Machine-learning estimates, not calculations

Hf0.5Zr0.5O2 in hafnia's polar orthorhombic form, with Hf and Zr in alternate (001) planes, complex of substitutional Ta on the Hf site and the Si_O substitutional defect at nearest-neighbour separation by ML-estimated HSE06 (remark: shallow levels aren't counted) -> ε(-1/-3) measured down from the conduction band edge 0.55 eV
beta-Si3N4 (space group P63/m), Br on N's site next to a vacancy of Si by ML-estimated HSE06 -> binding energy (attraction positive) for Br_N(0) + v_Si(-4) → Br_N–v_Si(-4) 3.07 eV